A fitted model's guesses for known or invented materials (not first-principles results):

non-crystalline (ZrO2)0.407(In2O3)0.13(WO3)0.249(SnO2)0.215 / ML-r2SCAN+rVV10 (remark: a learned potential made the glass) / modulus of elasticity 98 GPa
non-crystalline (ZrO2)0.684(Sc2O3)0.316 / ML-r2SCAN+rVV10 (remark: a learned potential made the glass) / modulus of elasticity 141 GPa
non-crystalline (Ta2O5)0.418(SrO)0.582 / ML-r2SCAN+rVV10 (remark: a learned potential made the glass) / modulus of elasticity 69 GPa
non-crystalline Ge28Te29Se43 (at.%) / ML-r2SCAN+rVV10 (remark: a learned potential made the glass) / modulus of elasticity 17.0 GPa
amorphous Si61Co31Ge8 oxide / ML-r2SCAN+rVV10 (remark: a learned potential made the glass) / modulus of elasticity 61 GPa
non-crystalline Sn10As20Sb52Se18 (at.%) / ML-r2SCAN+rVV10 (remark: a learned potential made the glass) / modulus of elasticity 32.2 GPa
non-crystalline (GeO2)0.453(SiO2)0.243(Ga2O3)0.105(ZnO)0.199 / ML-r2SCAN+rVV10 (remark: a learned potential made the glass) / modulus of elasticity 66 GPa
amorphous Ga17.3Al8.5Te7.3La5.4O61.5 / ML-r2SCAN+rVV10 (remark: a learned potential made the glass) / modulus of elasticity 87 GPa
non-crystalline (Al2O3)0.319(HfO2)0.361(SrO)0.25(Sc2O3)0.069 / ML-r2SCAN+rVV10 (remark: a learned potential made the glass) / modulus of elasticity 114 GPa
non-crystalline (Al2O3)0.93(P2O5)0.07 / ML-r2SCAN+rVV10 (remark: a learned potential made the glass) / modulus of elasticity 151 GPa
a-Fe78Ta11Co5C6 (at.%) / ML-r²SCAN (remark: a learned potential made the glass; the modulus is about 15% above a fully relaxed glass's) / modulus of elasticity 152 GPa
non-crystalline Zn52Sb16Te18Se14 (at.%) / ML-r2SCAN+rVV10 (remark: a learned potential made the glass) / modulus of elasticity 45.1 GPa
non-crystalline Mo35W17Mn8B40 (at.%) / ML-r²SCAN (remark: a learned potential made the glass; the modulus is about 15% above a fully relaxed glass's) / modulus of elasticity 263 GPa
non-crystalline Ge43Te21S36 (at.%) / ML-r2SCAN+rVV10 (remark: a learned potential made the glass) / modulus of elasticity 26.0 GPa
amorphous Si67La33 oxynitride with 65% N / ML-r2SCAN+rVV10 (remark: a learned potential made the glass) / modulus of elasticity 125 GPa
amorphous Hf44Nb30Si24W2 oxide / ML-r2SCAN+rVV10 (remark: a learned potential made the glass) / modulus of elasticity 90 GPa
amorphous Zr47Ba36B17 oxide / ML-r2SCAN+rVV10 (remark: a learned potential made the glass) / modulus of elasticity 67 GPa
amorphous Mg61Sn23P12Si4 oxide / ML-r2SCAN+rVV10 (remark: a learned potential made the glass) / modulus of elasticity 116 GPa
non-crystalline (HfO2)0.54(SrO)0.3(TeO2)0.16 / ML-r2SCAN+rVV10 (remark: a learned potential made the glass) / modulus of elasticity 83 GPa
non-crystalline Ge33Te44Se23 (at.%) / ML-r2SCAN+rVV10 (remark: a learned potential made the glass) / modulus of elasticity 20.2 GPa
non-crystalline (SiO2)0.684(WO3)0.246(P2O5)0.07 / ML-r2SCAN+rVV10 (remark: a learned potential made the glass) / modulus of elasticity 50.3 GPa
amorphous Si9Se65B26 / ML-r2SCAN+rVV10 (remark: a learned potential made the glass) / modulus of elasticity 17.3 GPa
non-crystalline Ga7Ge17Te76 (at.%) / ML-r2SCAN+rVV10 (remark: a learned potential made the glass) / modulus of elasticity 20.8 GPa
non-crystalline Sn26Ge32As42 (at.%) / ML-r2SCAN+rVV10 (remark: a learned potential made the glass) / modulus of elasticity 50.3 GPa
a-Fe71Mo18W11 (at.%) / ML-r²SCAN (remark: a learned potential made the glass; the modulus is about 15% above a fully relaxed glass's) / modulus of elasticity 158 GPa
non-crystalline (In2O3)0.429(SnO2)0.371(SiO2)0.114(WO3)0.086 / ML-r2SCAN+rVV10 (remark: a learned potential made the glass) / modulus of elasticity 104 GPa
amorphous Te65Ta31Ti4 oxide / ML-r2SCAN+rVV10 (remark: a learned potential made the glass) / modulus of elasticity 60 GPa
amorphous Ni43Hf25In17Mg15 oxide / ML-r2SCAN+rVV10 (remark: a learned potential made the glass) / modulus of elasticity 120 GPa
non-crystalline Ni12Ge55Se33 (at.%) / ML-r2SCAN+rVV10 (remark: a learned potential made the glass) / modulus of elasticity 49.4 GPa
non-crystalline (Al2O3)0.62(Ta2O5)0.2(Y2O3)0.18 / ML-r2SCAN+rVV10 (remark: a learned potential made the glass) / modulus of elasticity 130 GPa
amorphous Hf43Ni39Nb18 oxide / ML-r2SCAN+rVV10 (remark: a learned potential made the glass) / modulus of elasticity 122 GPa
non-crystalline Al0.84Y0.16O0.913N0.391 / ML-r2SCAN+rVV10 (remark: a learned potential made the glass) / modulus of elasticity 161 GPa